CaBiB14 (Imma)
functional: ML-r2SCAN
width of the photon-energy range with hyperbolic dispersion: 0.026 eV